Surrogate-model predictions for possibly hypothetical materials:

ML-DFT-r2SCAN run on Ba5As4O15 (space group P-3c1, no. 165), (0001) face, from the bulk band edges finished: ionization energy = 5.02 eV
ML-DFT-r2SCAN run on Hf2N2S (space group P-3m1, no. 164), (01-11) face, from the bulk band edges finished: ionization energy = 5.29 eV
ML-DFT-r2SCAN run on Nd8Dy3Cr3Ge5O31 (space group C2/c, no. 15), (0 0 1) face, from the bulk band edges (remark: 4f levels left out) finished: ionization energy = 4.84 eV
ML-DFT-HSE06 run on CrO2Cl2 (space group C2221), (010) surface, from the bulk band edges finished: ionization energy = 8.89 eV
ML-DFT-HSE06 run on SrNb2O6 (space group P6_3/mcm, no. 193), (10-10) face, from the bulk band edges finished: ionization energy = 8.17 eV
ML-DFT-HSE06 run on HLaF6 (space group R-3), (10-14) surface, from the bulk band edges finished: ionization energy = 11.31 eV
ML-DFT-r2SCAN run on Ca2OsH6 (space group Fm-3m), (331) surface, from the bulk band edges finished: ionization energy = 4.64 eV
ML-DFT-r2SCAN run on YBiO4 (space group C2/c), (110) surface, from the bulk band edges finished: ionization energy = 5.84 eV